compound; space group; theory; interband ε2 (5 eV)
cubic NdTi2Al20; Fd-3m, cubic; ML-DFT-r2SCAN; 7.27
Nb3Cu2Bi2; P4/mmm; ML-DFT-r2SCAN; 10.7
trigonal Ti2Pd15Rh; P-3, trigonal; ML-DFT-r2SCAN; 5.64
monoclinic Sc4Mg3Ag3; P2_1/m, monoclinic; ML-DFT-r2SCAN; 5.96
rhombohedral Na2Bi7As4; R-3m, rhombohedral; ML-r²SCAN+rVV10; 5.10
monoclinic Fe2Pd5; C2/m, monoclinic; ML-DFT-r2SCAN; 5.52
tetragonal Co6Pd2B; P4/mmm, tetragonal; ML-DFT-r2SCAN; 5.80
hexagonal V4P3N; P6_3/mmc, hexagonal; ML-DFT-r2SCAN; 10.9